At the ML-r²SCAN level, Sr3MgAl (space group #63) shows a permittivity at 633 nm (ε2) of 9.9.
At the ML-r²SCAN level, RuPtGaTi (space group #47) shows a permittivity at 633 nm (ε2) of 22.9.